Surrogate-model predictions

Task: estimate the surrogate r2SCAN+rVV10 result for hexagonal FeSn(10-10) covered by orthorhombic CrB(111).
Answer: interface separation energy 2.78 J/m^2

Task: estimate the surrogate r2SCAN+rVV10 result for fcc Au(110) covered by orthorhombic Hf₃AlN(010).
Answer: interface separation energy 4.25 J/m^2

Task: estimate the surrogate r2SCAN+rVV10 result for LiF(001) (rock salt type) with a Cd(0001) overlayer (remark: this method failed a lab check: a work of adhesion's change between two substrates).
Answer: work of interfacial separation per unit area 0.28 J/m^2

Task: estimate the surrogate r2SCAN+rVV10 result for fluorite CaF₂(111) covered by orthorhombic Cu₂SnTe₃(101) (remark: this method failed a lab check: work of separation).
Answer: interface separation energy 0.22 J/m^2

Task: estimate the surrogate r2SCAN+rVV10 result for orthorhombic MoO₃(100) covered by monoclinic Cu₂SiSe₃(010).
Answer: interface separation energy 0.66 J/m^2

Q: What does surrogate r2SCAN+rVV10 give for TaN(11-20) [P-62m] covered by tetragonal CrO₂(110)?
A: The interface separation energy is 1.19 J/m^2.

Task: estimate the surrogate r2SCAN+rVV10 result for orthorhombic SrHfO₃(001) covered by orthorhombic LaGaO₃(100).
Answer: interface separation energy 3.08 J/m^2

Q: What does surrogate r2SCAN+rVV10 give for tetragonal HgI₂(001) covered by tetragonal Mo₅Si₃(100) (remark: this method failed a lab check: work of separation)?
A: The interface separation energy is 1.48 J/m^2.

Q: What does surrogate r2SCAN+rVV10 give for cubic ZrB₁₂(100) covered by tetragonal TiAl₃(112)?
A: The interface separation energy is 3.84 J/m^2.

Q: What does surrogate r2SCAN+rVV10 give for rhombohedral NaInSe₂(01-12) covered by cubic InP(111)B?
A: The interface separation energy is 0.92 J/m^2.

Task: estimate the surrogate r2SCAN+rVV10 result for trigonal MgAl₂C₂(10-11) covered by fcc Co(111) (remark: this method failed a lab check: work of separation).
Answer: interface separation energy 1.64 J/m^2

Q: What does surrogate r2SCAN+rVV10 give for tetragonal MgH₂(110) covered by cubic HoTl(110) (remark: this method failed a lab check: work of separation)?
A: The interface separation energy is 1.15 J/m^2.

Q: What does surrogate r2SCAN+rVV10 give for P63/mmc Hf(10-10) on R-3 MgTiO3(01-12) (remark: this method failed a lab check: work of separation)?
A: The interface separation energy is 2.59 J/m^2.

Q: What does surrogate r2SCAN+rVV10 give for orthorhombic Nb₃B₄(001) covered by orthorhombic Y₄C₅(110)?
A: The interface separation energy is 2.87 J/m^2.

Q: What does surrogate r2SCAN+rVV10 give for orthorhombic YSi(111) covered by L21 Co₂FeAl(111)?
A: The interface separation energy is 3.48 J/m^2.

Task: estimate the surrogate r2SCAN+rVV10 result for marcasite-type CuSe₂(101) covered by delafossite PtCoO₂(01-12).
Answer: interface separation energy 1.22 J/m^2

Q: What does surrogate r2SCAN+rVV10 give for L12 CuAu₃(110) covered by cubic Co₂MnGa(110)?
A: The interface separation energy is 3.24 J/m^2.

Task: estimate the surrogate r2SCAN+rVV10 result for tetragonal Bi₂O₂Te(101) covered by tetragonal Dy₂O₂Te(101).
Answer: interface separation energy 1.39 J/m^2

Task: estimate the surrogate r2SCAN+rVV10 result for Pm-3m Ni3Si(100) on Fm-3m ScS(100).
Answer: interface separation energy 2.7 J/m^2

Q: What does surrogate r2SCAN+rVV10 give for rhombohedral Ba₃Nb₂O₈(01-12) covered by fcc Al(100) (remark: this method failed a lab check: work of separation)?
A: The interface separation energy is 0.7 J/m^2.

Q: What does surrogate r2SCAN+rVV10 give for cubic LaAlO₃(110) covered by hexagonal LiO(11-20)?
A: The interface separation energy is 2.2 J/m^2.

Q: What does surrogate r2SCAN+rVV10 give for hexagonal NbN(10-10) covered by orthorhombic HfSi₂(021)?
A: The interface separation energy is 1.79 J/m^2.

Task: estimate the surrogate r2SCAN+rVV10 result for cubic RuAl(110) covered by orthorhombic Zr₂Se(100).
Answer: interface separation energy 2.56 J/m^2

Q: What does surrogate r2SCAN+rVV10 give for VN(001) (rock salt type) with a Pb(111) overlayer (remark: this method has passed no lab check, and failed one on pairs that react)?
A: The work of interfacial separation per unit area is 0.89 J/m^2.